BaCa2CuF8 [P-1, no. 2], at 300 kelvin / ML-r²SCAN / lattice contribution to thermal conductivity in the isotopically pure limit 1.5 W/mK
LiGaTi2O6 [C2/m, no. 12] / ML-r²SCAN / CBM effective mass 2.2 m0
CaCoNiGe2 [I-4m2, no. 119], (001) facet / an ML model of the study of adsorption in HSE06+D4 (starting from r²SCAN's structures) / H adsorption energy (HSE06+D4) -0.2 eV
Mg3NiSi2O8 [R-3m], at 300 K / ML-r²SCAN+U / lattice contribution to thermal conductivity in the isotopically pure limit 25 W/mK
Pt6C5O [P-62m, no. 189] / ML-r²SCAN / room-temperature resistivity 21 μΩ·cm
Ca2As [Pnnm, no. 58] / ML-r²SCAN / room-temperature resistivity 71 μΩ·cm
Cr3Co3B4 [Amm2, no. 38], (100) facet / ML-RPBE / E_ads(H) from RPBE -0.7 eV
PdIn/GaAs(110) stack / ML-r²SCAN / γ_int 0.9 J m⁻²
CaPtF6(01-12) [R-3]/Sr3Sn2O7(100) [Cmcm] interface / ML-r²SCAN+rVV10 with HSE06 band edges / valence band offset ΔE_v (positive if lower in Sr3Sn2O7) -1.8 eV
CsCa4P2Br3 [R-3m, no. 166] / ML-HSE06 / estimated VBM–CBM gap 2.4 eV
PuBN [Cmcm, no. 63] / ML-r²SCAN / shear modulus 119 GPa
CuScHf2N4 [P-3m1, no. 164] / ML-r²SCAN+rVV10 / compression modulus 205 GPa
Ca2V2O7(001) [P-1] on an Au(110) [Fm-3m] substrate, fit 2 / ML-r²SCAN+rVV10 (remark: this method failed a lab check) / work per unit area to separate the interface into two free surfaces 0.7 J m⁻²
Y4ZrN5 [I4, no. 79], neutral N vacancy defect (Vac_N), under nitrogen-rich conditions / ML-r²SCAN / ΔE_f 4.2 eV
LuSe3 [P2/c], N on Se's site / ML-DD-RSH-CAM (remark: further charges may be stable) / charge-state transition level (+1/0) referenced to the VBM 0.2 eV
BePdGa [P-62m, no. 189] / ML-r²SCAN / plasma energy 5.1 eV
Zn16Cu7Pd14Pt2O [Cmcm, no. 63], (100) facet / ML-r²SCAN+rVV10 / surface energy 1.6 J m⁻²
Zn2SnGeN4 [I-4, no. 82], neutral Zn vacancy defect (Vac_Zn), under zinc-rich conditions / ML-r²SCAN / ΔE_f 5.1 eV
CaInF5 [C2/c, no. 15], substitutional Li impurity at the Ca site (Li_Ca) / ML-HSE06 (remark: further charges may be stable) / charge-state transition level (0/−1) referenced to the VBM 1.6 eV
NiBaN [Pnma, no. 62] / ML-r²SCAN (remark: without LO-TO splitting) / top zone-centre optical mode 772 cm⁻¹
CaPd9Sb2 [P4/mmm, no. 123], neutral Pd vacancy defect (Vac_Pd), under palladium-rich conditions / ML-GGA-PBEsol / ΔE_f 0.7 eV
BaEr4Si5O17 [P2_1/m, no. 11] / ML-r²SCAN (remark: without LO-TO splitting) / top zone-centre optical mode 1111 cm⁻¹
Sr2Pd6AuSb [I-4m2, no. 119] / ML-r²SCAN / plasma energy 3.2 eV
Cs3La3US8 [R-3m, no. 166] / ML-r²SCAN+rVV10 / hole effective mass 10 m0